Surrogate-model predictions for materials that may not exist (not simulated directly)

[ML-DFT-r2SCAN] Zr8ON10 in R-3m, #166: electronic part of the relative permittivity at the r²SCAN level = 9.0
[ML-DFT-r2SCAN] Hg4Rb3Cs9Cl20 in I4/m, #87: electronic part of the relative permittivity at the r²SCAN level = 2.66
[ML-DFT-r2SCAN] MnInGaAlO6 in P212121: electronic part of the relative permittivity at the r²SCAN level = 4.37
[ML-DFT-r2SCAN] SrSc2Se4O12 in P-1, #2: ε∞ = 3.37
[ML-DFT-r2SCAN] Yb5La3O12 in Ia-3d, #230: ε∞ = 4.19
[ML-r2SCAN+U and HSE06] BiRb2F5 in Pnma, #62: ε∞ = 2.34
[ML-DFT-r2SCAN] FrRbTiHgS4 in I-42m: electronic part of the relative permittivity at the r²SCAN level = 4.59
[ML-DFT-r2SCAN] NaBrO3 in P2_13, #198: ε∞ = 2.65
[ML-DFT-r2SCAN] Mg2GeO4 in Fd-3m, #227: electronic part of the relative permittivity at the r²SCAN level = 3.21
[ML-DFT-HSE06] BaLa6O4(AsO4)4 in P-1: ε∞ = 3.45
[ML-r2SCAN and r2SCAN+rVV10] CuAlTe2 in Ibam: ε∞ = 8.4
[ML-DFT-r2SCAN] Ag2PdPt3S8 in P2/m: ε∞ = 15.7
[ML-r2SCAN and r2SCAN+rVV10] Ag2PtS2 in Immm: ε∞ = 11.5
[ML-DFT-r2SCAN] GeAuB5 in Cm, #8: electronic part of the relative permittivity at the r²SCAN level = 12.3
[ML-r2SCAN+U and HSE06] CuAg2PO4 in P2_1/m, #11: ε∞ = 4.04
[ML-DFT-HSE06] SnGa2MgO6 in R3, #146: ε∞ = 3.70